# ML estimates (not first-principles results)

When scheelite-structured CaWO4 (001) covered by Cu (111) is calculated with ML-r2SCAN+rVV10 (remark: this method failed a lab check), the work of separation W_sep is 0.52 J m⁻².

We ran ML-r2SCAN+rVV10 on TiO2 (001) (anatase type) covered by Sc (0001) (remark: this method failed a lab check) and found that its work of separation W_sep is 3.31 J m⁻².

We ran ML-r2SCAN+rVV10 on MnP-structured PdSi (011) covered by La (111) (remark: this method failed a lab check) and found that its work of separation W_sep is 3.09 J m⁻².

We ran ML-r2SCAN+rVV10 on thortveitite-structured Y2Si2O7 (110) covered by Os (0001) (remark: this method failed a lab check) and found that its work of separation W_sep is 1.19 J m⁻².

When Rh(001) on ZnTiO3(10−14) (ilmenite structure) is calculated with ML-r2SCAN+rVV10 (remark: this method failed a lab check), the work of separation W_sep is 1.62 J m⁻².

We ran ML-r2SCAN+rVV10 on CoAl(110) on ZrO2(210) (polar orthorhombic hafnia structure) (remark: this method failed a lab check) and found that its work of separation W_sep is 1.36 J m⁻².

When TiO2 (101) (anatase type) covered by Pt (001) is calculated with ML-r2SCAN+rVV10 (remark: this method failed a lab check), the work of separation W_sep is 1.01 J m⁻².

When monazite-structured LaPO4 (010) covered by Pd (111) is calculated with ML-r2SCAN+rVV10 (remark: this method failed a lab check), the work of separation W_sep is 0.71 J m⁻².

We ran ML-r2SCAN+rVV10 on V(110) on NbB(010) (CrB structure) (remark: this method failed a lab check) and found that its work of separation W_sep is 4.90 J m⁻².

We ran ML-r2SCAN+rVV10 on scheelite-structured CaWO4 (112) covered by Al (111) (remark: this method failed a lab check) and found that its work of separation W_sep is 0.63 J m⁻².

When Ta-ended TaN (10−11) (tungsten carbide type) covered by Rh (001) is calculated with ML-r2SCAN+rVV10 (remark: this method failed a lab check), the work of separation W_sep is 5.63 J m⁻².

We ran ML-r2SCAN+rVV10 on Nb-ended aluminium diboride-structured NbB2 (0001) covered by Ta (110) (remark: this method failed a lab check) and found that its work of separation W_sep is 5.48 J m⁻².

We ran ML-r2SCAN+rVV10 on N-ended ε-Fe2N-structured Ta2N (0001) covered by Nb (110) (remark: this method failed a lab check) and found that its work of separation W_sep is 4.91 J m⁻².

When YB-ended aluminium diboride-structured YB2 (11−21) covered by CuAu (101) is calculated with ML-r2SCAN+rVV10 (remark: this method failed a lab check), the work of separation W_sep is 2.73 J m⁻².

When Pb(111) on Al-ended Ti3AlC2(0001) (312 MAX structure) is calculated with ML-r2SCAN+rVV10 (remark: this method failed a lab check), the work of separation W_sep is 1.28 J m⁻².

We ran ML-r2SCAN+rVV10 on rock salt-structured TaC (001) covered by Cr (110) (remark: this method failed a lab check) and found that its work of separation W_sep is 3.22 J m⁻².